formula & space group & system & method & remark & result \\
\hline
Tl2MoO6 & Pbca & (101)-oriented surface, from the bulk band edges & ML-DFT (r2SCAN) & - & ionization potential 7.33 eV \\
non-crystalline S-Se-As (43 at.% Se and 14 at.% As, balance S) & - & - & ML-r2SCAN+rVV10 & a learned potential made the glass & formation energy 0.07 eV/atom \\